Neural-network predictions:

an ML model of a dielectric-dependent hybrid + spin-orbit coupling predicts that the β-(AlₓGa₁₋ₓ)₂O₃ (x = 0.375)/β-(InₓGa₁₋ₓ)₂O₃ (x = 0.25) heterojunction, strained to β-AlIn₀.₂₅Ga₀.₇₅O₃ (001) (remark: this method failed a lab check) has a band offset CBM(second layer) − CBM(first layer) of -1.01 eV. an ML model of a dielectric-dependent hybrid + spin-orbit coupling predicts that KTa0.5Sb0.5O3/Sr0.5Ca0.5Zr0.75Ti0.25O3 on AgNb0.75Sb0.25O3(001) (remark: this method failed a lab check) has a band offset CBM(second layer) − CBM(first layer) of -0.04 eV. an ML model of a dielectric-dependent hybrid + spin-orbit coupling predicts that β-AlIn0.5Ga0.5O3/β-Al0.75In0.5Ga0.75O3 on β-AlGaO3(010) (remark: this method failed a lab check) has a band offset CBM(second layer) − CBM(first layer) of -0.07 eV. an ML model of a dielectric-dependent hybrid + spin-orbit coupling predicts that the Y₀.₅Bi₀.₅Al₀.₇₅Sc₀.₂₅O₃/BaₓSr₁₋ₓTiO₃ (x = 0.5) heterojunction, strained to KTaO₃ (001) (remark: this method failed a lab check) has a band offset CBM(second layer) − CBM(first layer) of -1.38 eV. an ML model of a dielectric-dependent hybrid + spin-orbit coupling gives PbSn0.25Ti0.75O3/AgTaO3 on SrTiO3(001) (remark: this method failed a lab check) a band offset CBM(second layer) − CBM(first layer) of 0.36 eV. an ML model of a dielectric-dependent hybrid + spin-orbit coupling predicts that the La₀.₅Bi₀.₅Al₀.₇₅Sc₀.₂₅O₃/lanthanum aluminate heterojunction, strained to BaTiO₃ (001) (remark: this method failed a lab check) has a band offset CBM(second layer) − CBM(first layer) of 0.89 eV. an ML model of a dielectric-dependent hybrid + spin-orbit coupling gives the BaₓPb₁₋ₓHfO₃ (x = 0.5)/KTaₓSb₁₋ₓO₃ (x = 0.5) heterojunction, strained to LaScO₃ (001) (remark: this method failed a lab check) a band offset CBM(second layer) − CBM(first layer) of -0.44 eV. an ML model of a dielectric-dependent hybrid + spin-orbit coupling gives the AgTaₓNb₁₋ₓO₃ (x = 0.25)/Ba₀.₅Ca₀.₅Sn₀.₂₅Ge₀.₇₅O₃ heterojunction, strained to SrTiO₃ (001) (remark: this method failed a lab check) a band offset CBM(second layer) − CBM(first layer) of -0.50 eV. an ML model of a dielectric-dependent hybrid + spin-orbit coupling gives the SrHfₓSn₁₋ₓO₃ (x = 0.5)/lead zirconate heterojunction, strained to SrSnO₃ (001) (remark: this method failed a lab check) a band offset CBM(second layer) − CBM(first layer) of -1.90 eV. an ML model of a dielectric-dependent hybrid + spin-orbit coupling predicts that SrZrO3/LaAl0.5Y0.5O3 on PbZr0.75Ti0.25O3(001) (remark: this method failed a lab check) has a band offset CBM(second layer) − CBM(first layer) of 1.15 eV. an ML model of a dielectric-dependent hybrid + spin-orbit coupling gives PbTiO3/NaTa0.25Sb0.75O3 on NaSbO3(001) (remark: this method failed a lab check) a band offset CBM(second layer) − CBM(first layer) of 0.32 eV. an ML model of a dielectric-dependent hybrid + spin-orbit coupling gives β-AlGaO3/β-Ga2O3 on β-Al0.75In0.25GaO3(010) (remark: this method failed a lab check) a band offset CBM(second layer) − CBM(first layer) of -1.08 eV. an ML model of a dielectric-dependent hybrid + spin-orbit coupling predicts that the BaSnₓGe₁₋ₓO₃ (x = 0.5)/Sr₀.₅Pb₀.₅Hf₀.₇₅Ti₀.₂₅O₃ heterojunction, strained to SrTiO₃ (001) (remark: this method failed a lab check) has a band offset CBM(second layer) − CBM(first layer) of 2.54 eV. an ML model of a dielectric-dependent hybrid + spin-orbit coupling predicts that the strontium zirconate/SrₓPb₁₋ₓZrO₃ (x = 0.5) heterojunction, strained to PbTiO₃ (001) (remark: this method failed a lab check) has a band offset CBM(second layer) − CBM(first layer) of -0.41 eV. an ML model of a dielectric-dependent hybrid + spin-orbit coupling gives PbGeO3/BiAlO3 on K0.5Na0.5Ta0.75Nb0.25O3(001) (remark: this method failed a lab check) a band offset CBM(second layer) − CBM(first layer) of 1.66 eV. an ML model of a dielectric-dependent hybrid + spin-orbit coupling predicts that LaAl0.75Sc0.25O3/SrHfO3 on LSAT(001) (remark: this method failed a lab check) has a band offset CBM(second layer) − CBM(first layer) of -0.09 eV. an ML model of a dielectric-dependent hybrid + spin-orbit coupling gives the barium stannate/potassium tantalate heterojunction, strained to SrTiO₃ (001) (remark: this method failed a lab check) a band offset CBM(second layer) − CBM(first layer) of 0.27 eV. an ML model of a dielectric-dependent hybrid + spin-orbit coupling predicts that the potassium niobate/SrₓPb₁₋ₓTiO₃ (x = 0.5) heterojunction, strained to PbHfO₃ (001) (remark: this method failed a lab check) has a band offset CBM(second layer) − CBM(first layer) of 0.42 eV. an ML model of a dielectric-dependent hybrid + spin-orbit coupling predicts that the BaₓCa₁₋ₓHfO₃ (x = 0.5)/lanthanum aluminate heterojunction, strained to K₀.₅Ag₀.₅TaO₃ (001) (remark: this method failed a lab check) has a band offset CBM(second layer) − CBM(first layer) of -0.21 eV. an ML model of a dielectric-dependent hybrid + spin-orbit coupling predicts that the lead metastannate/SrZrₓTi₁₋ₓO₃ (x = 0.75) heterojunction, strained to NaNbO₃ (001) (remark: this method failed a lab check) has a band offset CBM(second layer) − CBM(first layer) of 0.77 eV. an ML model of a dielectric-dependent hybrid + spin-orbit coupling gives the NaTaₓNb₁₋ₓO₃ (x = 0.25)/lead titanate heterojunction, strained to NaTaO₃ (001) (remark: this method failed a lab check) a band offset CBM(second layer) − CBM(first layer) of 0.09 eV. an ML model of a dielectric-dependent hybrid + spin-orbit coupling predicts that the YₓBi₁₋ₓScO₃ (x = 0.5)/KₓAg₁₋ₓTaO₃ (x = 0.5) heterojunction, strained to SrZr₀.₇₅Sn₀.₂₅O₃ (001) (remark: this method failed a lab check) has a band offset CBM(second layer) − CBM(first layer) of -1.06 eV. an ML model of a dielectric-dependent hybrid + spin-orbit coupling predicts that the LaGaₓLu₁₋ₓO₃ (x = 0.5)/strontium zirconate heterojunction, strained to SrTiO₃ (001) (remark: this method failed a lab check) has a band offset CBM(second layer) − CBM(first layer) of -1.48 eV. an ML model of a dielectric-dependent hybrid + spin-orbit coupling predicts that the β-(AlₓGa₁₋ₓ)₂O₃ (x = 0.375)/β-AlₓIn₁₋ₓGaO₃ (x = 0.75) heterojunction, strained to β-In₀.₂₅Ga₁.₇₅O₃ (001) (remark: this method failed a lab check) has a band offset CBM(second layer) − CBM(first layer) of -0.15 eV. an ML model of a dielectric-dependent hybrid + spin-orbit coupling predicts that the LaₓY₁₋ₓScO₃ (x = 0.5)/potassium niobate heterojunction, strained to Ba₀.₅Ca₀.₅TiO₃ (001) (remark: this method failed a lab check) has a band offset CBM(second layer) − CBM(first layer) of -3.43 eV. an ML model of a dielectric-dependent hybrid + spin-orbit coupling predicts that the β-(AlₓGa₁₋ₓ)₂O₃ (x = 0.75)/β-(AlₓIn₁₋ₓ)₂O₃ (x = 0.75) heterojunction, strained to β-Al₁.₅Ga₀.₅O₃ (001) (remark: this method failed a lab check) has a band offset CBM(second layer) − CBM(first layer) of -0.68 eV. an ML model of a dielectric-dependent hybrid + spin-orbit coupling gives the β-Al₁.₂₅In₀.₅Ga₀.₂₅O₃/β-(AlₓGa₁₋ₓ)₂O₃ (x = 0.375) heterojunction, strained to β-Ga₂O₃ (001) (remark: this method failed a lab check) a band offset CBM(second layer) − CBM(first layer) of 0.18 eV. an ML model of a dielectric-dependent hybrid + spin-orbit coupling gives the strontium hafnate/CaZrₓTi₁₋ₓO₃ (x = 0.5) heterojunction, strained to SrTiO₃ (001) (remark: this method failed a lab check) a band offset CBM(second layer) − CBM(first layer) of -1.34 eV. an ML model of a dielectric-dependent hybrid + spin-orbit coupling predicts that the potassium niobate/lead metastannate heterojunction, strained to Sr₀.₅Ca₀.₅Zr₀.₇₅Ti₀.₂₅O₃ (001) (remark: this method failed a lab check) has a band offset CBM(second layer) − CBM(first layer) of 0.64 eV. an ML model of a dielectric-dependent hybrid + spin-orbit coupling gives AgTaO3/LaIn0.25Y0.75O3 on SrSnO3(001) (remark: this method failed a lab check) a band offset CBM(second layer) − CBM(first layer) of 2.58 eV. an ML model of a dielectric-dependent hybrid + spin-orbit coupling predicts that the β-(AlₓGa₁₋ₓ)₂O₃ (x = 0.625)/β-Al₁.₂₅In₀.₂₅Ga₀.₅O₃ heterojunction, strained to β-Al₀.₇₅In₀.₅Ga₀.₇₅O₃ (2̄01) (remark: this method failed a lab check) has a band offset CBM(second layer) − CBM(first layer) of -0.20 eV. an ML model of a dielectric-dependent hybrid + spin-orbit coupling predicts that the BaₓPb₁₋ₓTiO₃ (x = 0.5)/strontium titanate heterojunction, strained to KTaO₃ (001) (remark: this method failed a lab check) has a band offset CBM(second layer) − CBM(first layer) of 0.20 eV.